| Compound | Functional | Remark | Schottky barrier height for electrons [eV] |
|---|---|---|---|
| monolayer MoSSe (Se side down) on RhTe2 | ML-r2SCAN+rVV10 with HSE06 band edges | this method failed a lab check | 1.19 |
| 1L antimonene/Co(0001) interface | ML-r2SCAN+rVV10 with HSE06 band edges | this method failed a lab check | 0.79 |
| 1L h-BN/Mo(110) interface | ML-r2SCAN+rVV10 with HSE06 band edges | this method failed a lab check | 2.07 |
| monolayer ZrS2 on TaS2 | ML-r2SCAN+rVV10 with HSE06 band edges | this method failed a lab check | 1.03 |
| 1L HfS₂/Sb(011̄2) interface | ML-r2SCAN+rVV10 with HSE06 band edges | this method failed a lab check | 0.25 |
| monolayer α-In2Se3 (octahedral In down) on CoSi2(110) | ML-r2SCAN+rVV10 with HSE06 band edges | this method failed a lab check | -0.17 |
| monolayer phosphorene on Ir(100) | ML-r2SCAN+rVV10 with HSE06 band edges | this method failed a lab check | 0.28 |
| 1L PdS₂/Au(100) interface | ML-r2SCAN+rVV10 with HSE06 band edges | this method failed a lab check | 0.56 |